Every entry in this file is a machine-learned estimate of what the listed functional would return, not a calculated or measured result. Some random noise has been added.

When a F–Y defect pair (F_Si–Y_Si) in silicon-I is treated with ML-estimated HSE06, the pairing energy for neutral pair from neutral constituents (positive means attraction) is 4.03 eV.
In the ML-estimated r2SCAN+rVV10 description of Pd(001) deposited over nitrogen impurities at 6.4e14 cm⁻² on fluorite-type CdF₂(111) (remark: this method failed a lab check: a work of adhesion's change between two substrates), the relaxed film-substrate work of separation is 0.52 J/m^2.
If you need the interfacial work of separation (both surfaces relaxed, impurity retained by the one that binds it more strongly) for Cu(001) on ZrO₂(-111) (baddeleyite type) with 1.0e15 carbon atoms per square centimetre between them (remark: not checked against measurements), ML-estimated r2SCAN gives 0.14 J/m^2.
The ML-estimated HSE06 result for the complex binding energy for neutral pair from neutral constituents (energy released on pairing) of a sulfur–oxygen defect pair (S(Si)–Oᵢ) in zincblende Si₀.₅Ge₀.₅ (F4̄3m, no. 216, ordered alloy) is 1.1 eV.
